crystal & method & remark & per-atom formation energy [eV atom⁻¹] \\
\hline
a-Al$_{0.74}$Ga$_{0.21}$La$_{0.05}$O$_{1.5}$ & ML-DFT-r2SCAN & a learned potential made the glass & -2.98 \\
amorphous Al44As35Y21 oxide & ML-DFT-r2SCAN & a learned potential made the glass & -2.86 \\
a-Al$_{0.68}$Si$_{0.27}$La$_{0.05}$O$_{1.64}$ & ML-DFT-r2SCAN & a learned potential made the glass & -3.11 \\
a-Ge$_{0.17}$As$_{0.19}$Te$_{0.64}$ & ML-r2SCAN+D3 & a learned potential made the glass & 0.09 \\
a-Si$_{0.73}$Mg$_{0.27}$O$_{1.73}$ & ML-DFT-r2SCAN & a learned potential made the glass & -2.91 \\
amorphous Si44Y41Ta15 oxide & ML-DFT-r2SCAN & a learned potential made the glass & -3.29 \\
amorphous As33S9Sb51Ga7 & ML-r2SCAN+D3 & a learned potential made the glass & -0.05 \\
amorphous S90Al6La4 oxynitride with 22% N & ML-DFT-r2SCAN & a learned potential made the glass & -1.80 \\
amorphous silicon magnesium titanium oxynitride (Mg/(Si+Mg+Ti) = 0.25, Ti/(Si+Mg+Ti) = 0.05, N/(N+O) = 0.4) & ML-DFT-r2SCAN & a learned potential made the glass & -2.13 \\
a-Ga$_{0.28}$Se$_{0.72}$ & ML-r2SCAN+D3 & a learned potential made the glass & -0.35 \\
a-Ge–S (25 at.% Ge and 75 at.% S) & ML-r2SCAN+D3 & a learned potential made the glass & -0.19 \\
a-Y$_{0.42}$Si$_{0.36}$Al$_{0.22}$O$_{1.68}$ & ML-DFT-r2SCAN & a learned potential made the glass & -3.35 \\
a-Si$_{0.64}$Al$_{0.21}$La$_{0.15}$O$_{1.82}$ & ML-DFT-r2SCAN & a learned potential made the glass & -3.08 \\
a-Si$_{0.46}$La$_{0.38}$Al$_{0.16}$O$_{1.73}$ & ML-DFT-r2SCAN & a learned potential made the glass & -3.30 \\
a-La$_{0.59}$Si$_{0.34}$Ti$_{0.07}$O$_{1.7}$ & ML-DFT-r2SCAN & a learned potential made the glass & -3.46 \\
a-Si$_{0.84}$Sc$_{0.08}$Y$_{0.08}$O$_{1.92}$ & ML-DFT-r2SCAN & a learned potential made the glass & -3.02 \\
a-Ti$_{0.04}$As$_{0.15}$S$_{0.81}$ & ML-r2SCAN+D3 & a learned potential made the glass & -0.05 \\
a-Si$_{0.1}$Sb$_{0.46}$Se$_{0.32}$S$_{0.12}$ & ML-r2SCAN+D3 & a learned potential made the glass & -0.17 \\
a-Y$_{0.41}$Al$_{0.35}$Si$_{0.24}$O$_{1.62}$ & ML-DFT-r2SCAN & a learned potential made the glass & -3.37 \\
a-Ga$_{0.24}$Sb$_{0.19}$Se$_{0.57}$ & ML-r2SCAN+D3 & a learned potential made the glass & -0.42 \\
a-Ge$_{0.34}$As$_{0.18}$Te$_{0.36}$S$_{0.12}$ & ML-r2SCAN+D3 & a learned potential made the glass & 0.03 \\
amorphous Sb12Si4S79Te5 & ML-r2SCAN+D3 & a learned potential made the glass & -0.06 \\
a-Ge$_{0.4}$Si$_{0.18}$Sb$_{0.42}$ & ML-r2SCAN+D3 & a learned potential made the glass & -0.02 \\
amorphous As30Ge20Se35Te15 & ML-r2SCAN+D3 & a learned potential made the glass & -0.02 \\
a-Sn$_{0.21}$As$_{0.1}$S$_{0.69}$ & ML-r2SCAN+D3 & a learned potential made the glass & -0.20 \\
a-Si$_{0.21}$Se$_{0.79}$ & ML-r2SCAN+D3 & a learned potential made the glass & -0.22 \\
amorphous Si63Ta37 oxide & ML-DFT-r2SCAN & a learned potential made the glass & -2.93 \\
a-Y$_{0.51}$Si$_{0.28}$Ta$_{0.12}$Al$_{0.09}$O$_{1.76}$ & ML-DFT-r2SCAN & a learned potential made the glass & -3.40 \\
a-Si$_{0.86}$Y$_{0.14}$O$_{1.93}$ & ML-DFT-r2SCAN & a learned potential made the glass & -3.02 \\
amorphous scandium yttrium tantalum oxynitride (Y/(Sc+Y+Ta) = 0.3, Ta/(Sc+Y+Ta) = 0.08, N/(N+O) = 0.29) & ML-DFT-r2SCAN & a learned potential made the glass & -2.82 \\
a-Ti$_{0.43}$Si$_{0.3}$Al$_{0.27}$O$_{1.86}$ & ML-DFT-r2SCAN & a learned potential made the glass & -3.00 \\
amorphous silicon aluminum oxynitride (Al/(Si+Al) = 0.44, N/(N+O) = 0.07) & ML-DFT-r2SCAN & a learned potential made the glass & -2.82 \\